At the ML-r2SCAN+U level, Co3Al2O6 [C2/m] shows an estimated gap slope with log volume of 1.96 eV.
At the ML-r2SCAN+U level, CrZrO3(OH) [No. 26] shows a distance to the next conduction band of its spin of 0.04 eV.
According to ML-r2SCAN+SOC, Al2GeO5 [C2/c] has a conduction spin splitting of 0.0 meV.
According to ML-r2SCAN shifted to the HSE06 gap, Na3Pb2US6 [C2/m] has a refractive index at long wavelengths of 2.51.
At the ML-r2SCAN+rVV10 and r2SCAN level, CaYAgTe3 [No. 12] shows a hole polaron mass of 0.43 m_e.
At the ML-DFT (r2SCAN) level, Zr5Y [No. 123] shows a resistivity times mean free path of 12.1 ×10⁻¹⁶ Ω m².
At the ML-DFT (r2SCAN) level, La2CoGe3 [No. 132] shows a highest plasma frequency of 2.24 eV.
According to ML-hybrid DFT (HSE06), Zn substituting for Cd in CaCd2P2 [No. 164] (remark: further charges may be stable) has a transition level below conduction band (0/-1) of 0.04 eV.